| formula | space group | theory | remark | predicted energy band gap [eV] |
|---|---|---|---|---|
| GaSiH3 | P-3, no. 147 | ML-G0W0 with spin-orbit coupling | - | 2.6 |
| Ba2BiNbO6 | R-3, no. 148 | ML-HSE06 | - | 3.1 |
| LaAm4N5 | I4/m, no. 87 | ML-HSE06 | - | 0.0 |
| ordered NaBr0.5Cl0.5 | R-3m, no. 166 | ML-HSE06 | - | 5.6 |
| RhPd2Zn5 | I4/mmm, no. 139 | ML-HSE06 | - | 0.0 |
| Fr2K3Cl5 | C2/m, no. 12 | ML-HSE06 | - | 5.9 |
| Pb3EuCl8 | R-3m, no. 166 | ML-HSE06 | - | 2.0 |
| Na2Pb2US6 | C2/m, no. 12 | ML-HSE06 | - | 1.9 |
| Sr3MgAlCS2N | R3m, no. 160 | an ML model of an optimally tuned hybrid | - | 2.2 |
| Dy3Ti8Bi9 | I4_1/amd, no. 141 | ML-HSE06 | 4f levels left out | 0.0 |
| Mn6Si2AgSe6N3 | P2_1, no. 4 | an ML model of an optimally tuned hybrid with spin-orbit coupling | - | 2.5 |
| Li2SmCu2S8F3 | I4/mcm, no. 140 | ML-HSE06 | 4f levels left out | 2.2 |
| CaSn2F11 | Ibam, no. 72 | ML-GW (G₀W₀@r2SCAN) | - | 5.9 |
| ZrTeSe4 | C2/m, no. 12 | ML-GW (G₀W₀@r2SCAN) | - | 1.0 |
| CaMg14CoO16 | Pmmm, no. 47 | ML-HSE06 | - | 4.6 |
| CuGeIrS4 | Imma, no. 74 | ML-HSE06 | - | 1.5 |
| Al3SnBi4 | Pmmm, no. 47 | ML-HSE06 | - | 0.0 |
| BaSrCaWO6 | Pc | ML-HSE06 | - | 4.6 |
| C24H28Ni2CaN16O2 | P-1, no. 2 | ML-HSE06 | - | 4.1 |
| Li3OF | Pm-3m, no. 221 | ML-HSE06 | - | 6.7 |
| Si10H13FLa2O3S | P2_1, no. 4 | ML-HSE06 | - | 3.2 |
| C6H10Cl2Ag2N2O2 | C2/c, no. 15 | ML-HSE06 | - | 4.5 |
| Na2Al3Si3Sb3Te14 | Cm, no. 8 | ML-HSE06 | - | 1.3 |
| K2CuAlP2 | P-4m2, no. 115 | ML-G0W0 with spin-orbit coupling | - | 1.6 |
| ZrTcO4 | I4_1md, no. 109 | ML-HSE06 | - | 2.4 |
| Sr2Y3BiPb2Se12 | P-1, no. 2 | ML-HSE06 | - | 1.3 |
| MgW2MnN6 | P21 | ML-HSE06 | - | 1.3 |
| Cs6CdS4 | P6_3mc, no. 186 | ML-HSE06 | - | 2.9 |
| Y3TaO7 | Cmcm, no. 63 | ML-DD-r2SCANH | - | 6.0 |
| CaMg3Cd12Se16 | I-43m | ML-HSEsol | - | 2.0 |
| CaTiMnAlO6 | P2_1, no. 4 | ML-HSE06 | - | 2.6 |
| KAuIn2SeS3 | P3m1, no. 156 | ML-HSE06 | - | 1.6 |